Machine-learning estimates, not calculations

{"formula": "F4̄3m CdSe(100)/P3₁21 BaZnO₂(101̄2) junction", "xc": "ML-r²SCAN+rVV10", "work of separation per unit area [J/m^2]": 1.62}
{"formula": "P4/mmm Ba₂Nb₅O₉(001)/P3̄m1 PtS₂(0001) junction", "xc": "ML-r²SCAN+rVV10", "remark": "this method failed a lab check: work of separation", "work of separation per unit area [J/m^2]": 1.3}
{"formula": "Cmc21 WP2(021) on Fd-3m TiW(111) [bcc (111)]", "xc": "ML-r²SCAN+rVV10", "work of separation per unit area [J/m^2]": 5.11}
{"formula": "P4₂/mnm V₈N(100)/P2₁3 CoSi(110) junction", "xc": "ML-r²SCAN+rVV10", "work of separation per unit area [J/m^2]": 4.71}